CdMnTeO<sub>6</sub> (space group P-31c) by ML-r²SCAN => bulk-to-shear modulus ratio 2.28